ML-r2SCAN gives the Y–Rh antisite pair in RhY (space group P4/mmm, No. 123) (charge: 0) a defect formation energy E_form of a closely spaced antisite pair of 4.16 eV. ML-r2SCAN gives Mo and Bi on each other's sites in Bi4Mo9O33 (space group Pnma) (charge: 0) a defect formation energy E_form of a closely spaced antisite pair of 3.62 eV. ML-r2SCAN predicts that the Fe–Rh antisite pair in Fe3Rh (space group Pm-3n, No. 223) (charge: 0) has a defect formation energy E_form of a closely spaced antisite pair of 0.30 eV. ML-r2SCAN predicts that the Au–Te antisite pair in ZnAuTe2 (space group I-42d, No. 122) (charge: 0) has a defect formation energy E_form of a closely spaced antisite pair of 1.04 eV.